# Learned estimates of DFT results for real and hypothetical materials (not calculations)

When In2GeSe (No. 122) is calculated with ML-r2SCAN+rVV10, the maximum phonon frequency is 243 1/cm.